Task: estimate the ML-r²SCAN result for melt-quenched amorphous (B2O3)0.562(Ga2O3)0.2(Al2O3)0.143(SiO2)0.095 (remark: a learned potential made the glass).
Answer: ε(0) 5.39

Q: What does ML-r²SCAN give for melt-quenched amorphous (TeO2)0.57(SiO2)0.28(TiO2)0.12(MgO)0.03 (remark: a learned potential made the glass)?
A: The ε(0) is 14.5.

Task: estimate the ML-r²SCAN result for melt-quenched amorphous (In2O3)0.626(ZnO)0.195(SnO2)0.114(HfO2)0.065 (remark: a learned potential made the glass).
Answer: ε(0) 16.2

Q: What does ML-r²SCAN give for melt-quenched amorphous (HfO2)0.562(MgO)0.357(Y2O3)0.081 (remark: a learned potential made the glass)?
A: The ε(0) is 17.1.

Q: What does ML-r²SCAN give for amorphous Hf41Ti30Al22Sc7 oxide (remark: a learned potential made the glass)?
A: The ε(0) is 19.1.

Q: What does ML-r²SCAN give for melt-quenched amorphous (HfO2)0.611(Al2O3)0.285(Ta2O5)0.104 (remark: a learned potential made the glass)?
A: The ε(0) is 14.9.

Q: What does ML-r²SCAN give for melt-quenched amorphous (SiO2)0.772(La2O3)0.17(WO3)0.058 (remark: a learned potential made the glass)?
A: The ε(0) is 9.1.

Q: What does ML-r²SCAN give for melt-quenched amorphous Ge19Sb24Se57 (remark: a learned potential made the glass)?
A: The ε(0) is 19.4.

Q: What does ML-r²SCAN give for melt-quenched amorphous (HfO2)0.56(BaO)0.44 (remark: a learned potential made the glass)?
A: The ε(0) is 15.7.

Task: estimate the ML-r²SCAN result for melt-quenched amorphous (SiO2)0.632(TiO2)0.316(La2O3)0.053 (remark: a learned potential made the glass).
Answer: ε(0) 8.8

Q: What does ML-r²SCAN give for melt-quenched amorphous Lu0.91La0.09O0.782N0.479 (remark: a learned potential made the glass)?
A: The ε(0) is 18.7.

Task: estimate the ML-r²SCAN result for melt-quenched amorphous (SiO2)0.97(ZnO)0.03 (remark: a learned potential made the glass).
Answer: ε(0) 3.89